# Estimates from a network trained on simulations for known or invented materials

ML-r2SCAN+rVV10 predicts that the (105) surface of Hf2TiVTe2 (P4mm) has a work function Φ of 3.85 eV.

ML-DFT (r2SCAN) gives amorphous Sn56Zn26Si18 oxide (remark: a learned potential made the glass) a zero-frequency dielectric constant of 12.4.

ML-DFT (r2SCAN) gives tetragonal Cr₂Zr (I4₁/amd, No. 141) a ħω_p of 2.48 eV.

ML-DFT (r2SCAN) predicts that orthorhombic Al₂CaO₄ (Fddd, No. 70) has an electronic dielectric constant of 2.88.

ML-r2SCAN with HSE06 band edges predicts that the NiSb₂/Ge (111) interface (remark: this method failed a lab check) has an electron barrier height of 0.69 eV.

ML-r2SCAN with HSE06's shift gives amorphous titanium gallium oxide (Ti₀.₈₃Ga₀.₁₇O₁.₉₁₅) (remark: a learned potential made the glass; this method failed a lab check) a predicted E_Tauc of 4.05 eV.

ML-DFT (r2SCAN) predicts that monoclinic Po₂Si (P2₁/c, No. 14) has an ε_s of 13.0.

ML-DFT (r2SCAN) predicts that amorphous zirconium gallium silicon hafnium oxide (Zr₀.₇Ga₀.₁₅Si₀.₀₈Hf₀.₀₇O₁.₉₂₅) (remark: a learned potential made the glass) has a zero-frequency dielectric constant of 19.8.

ML-r2SCAN+D3 predicts that amorphous Sb16Ge17Se67 (remark: a learned potential made the glass) has an energy of formation (E_form) of -0.17 eV per atom.

ML-r2SCAN+rVV10 with HSE06 band edges predicts that the Zr (101̄0)/WS₂ monolayer contact (remark: this method failed a lab check) has an electron barrier height of 0.75 eV.

ML-DFT (r2SCAN) gives a (201) slab of tetragonal CuPd₁₄W (P4/mmm, No. 123) a γ_surf of 1.71 J/m2.

ML-DFT (r2SCAN) gives trigonal FeSiTc (P3m1, No. 156) a predicted energy gap of 0.00 eV.